Estimates for ideal, clean interfaces

Task: estimate the ML-r2SCAN+rVV10 result for Bi3Se4(0001) [R-3m] on a ScSe(100) [Fm-3m] substrate.
Answer: work of separation 0.9 J/m²